Estimates for ideal, clean interfaces

crystal & method & work of separation W$_{sep}$ [J m⁻²] \\
\hline
Heusler Co$_{2}$FeSi(100)/tetragonal FePt(101) interface & estimated r2SCAN+rVV10 & 4.55 \\